These calculated values have been blurred a little, so none is exact.

Modelling migration of the chromium interstitial in AlN (charge state 0) (remark: At the highest saddle the closed shell isn't the lowest electronic state; If the spin changes on the way, to 4 unpaired electrons, the barrier in r2SCAN could be as low as 1.31 eV; If the spin changes on the way, to 4 unpaired electrons, the barrier in HSE06 could be as low as 1.23 eV; If the spin changes on the way, to 2 unpaired electrons, the barrier in r2SCAN in the smaller cell could be as low as 1.58 eV) with approximate r²SCAN, one finds that the upper bound on the migration barrier (in all three dimensions) is about 3.6 eV.
In this work, the metastable transition level below conduction band (+4/+3) for F on O's site next to N on O's site in HfSiO4 (I41/amd) at the approximate HSE level is 7.4 eV.
In the case of a sulfur–tin defect pair (S_{Ge}–Sn_{Ge}) in Ge, the transition level above valence band (+2/+1) from approximate HSE is about 0.00 eV.
For reference, the approximate HSE06 with spin–orbit coupling electron barrier from the first layer into the second for AlAs0.8125P0.1875/Al0.3125Ga0.6875As on GaAs(001) is 0.5 eV.
The approximate r²SCAN prediction for the segregation energy per defect of the second structural variant of the Σ19(116) boundary in molybdenum with sulfur segregated to interstitial position 2 is about -2.83 eV.
As for Ba/ZnO (0001) (remark: this method failed its lab check), the electron barrier with approximate r2SCAN with HSE06 band edges comes out at about -1.0 eV.
Modelling Sn migration by the vacancy mechanism in Pt (Fm-3m, fcc, on Pt's site, paired with a vacancy of Pt) with approximate r²SCAN, one finds that the solute-vacancy binding energy (positive if they attract) is about 0.19 eV.
For GaAs/In0.0625Ga0.9375As0.75P0.25 on GaAs(001), the approximate HSE06 with spin–orbit coupling hole barrier from the first layer into the second is 0.03 eV.
In approximate HSE, the binding energy (positive if they attract) (Fermi level at the host's own trapped electron's level) associated with an aluminum–gallium defect pair (Al_{Ti}–Ga_{Ti}) in rutile (TiO2) (remark: sensitive to the host's soft mode) is 0.1 eV.
As for F as an interstitial at the interface of Ge on Si(001) (1.69×10¹⁴ per cm²), the segregation energy (from the interior of Si) with approximate HSE comes out at about -0.1 eV.
Using approximate r²SCAN, we find that the metastable transition level above valence band (0/-1) for a sulfur–silicon defect pair (S_{O}–Si_{Hf}) in monoclinic HfO2 (P21/c, monoclinic) (remark: a level of S_O–Si_Hf may be missing) is about 4.54 eV.
The binding energy (positive if they attract) (P_Si(+1) + v_Zr(-4) → P_Si–v_Zr(-3)) obtained with approximate r²SCAN for P on Si's site next to a vacancy of Zr in ZrSiO4 (I41/amd) (remark: P_Si–v_Zr can rearrange into a lower defect; v_Zr(-4) may not be converged) is 1.6 eV.
What does approximate HSE give for the migration barrier (in all three dimensions) of Mo migration by the interstitial mechanism in Ge (Fd-3m, diamond-cubic, charge 0) (remark: At the highest saddle the closed shell isn't the lowest electronic state; If the spin changes on the way, to 2 unpaired electrons, the barrier in r2SCAN in the smaller cell could be as low as 0.80 eV; If the spin changes on the way, to 4 unpaired electrons, the barrier in r2SCAN could be as low as 0.80 eV; If the spin changes on the way, to 4 unpaired electrons, the barrier in HSE06 could be as low as 0.87 eV)? 1.53 eV.
We consider Na in Ta at 500 K, for which the approximate r²SCAN free energy of segregation to grain boundaries is -1.31 eV.
If you need the electron barrier from the first layer into the second for a Si0.59375Ge0.3125Sn0.09375/Ge heterostructure, pseudomorphic on Si0.25Ge0.75(110), approximate HSE06 with spin–orbit coupling gives 0.08 eV.
Turning to boron substituted for aluminum or gallium at the interface between AlN and the GaN(0001) substrate (sheet concentration of 2.85×10¹⁴ atoms/cm²), the approximate r²SCAN energy relative to the main interface site (in place of Al, in the interior of AlN) amounts to about 0.13 eV.
For the segregation energy (from the interior of GaAs) of C replacing As at the interface between Al0.5Ga0.5As and the GaAs(001) substrate (sheet concentration of 1.56×10¹⁴ atoms/cm²), approximate r²SCAN yields about -0.25 eV.
Applied to Pd (110)/single-layer PtS2, approximate r2SCAN+rVV10 gives the unrelaxed work of separation as about 1.9 J/m².
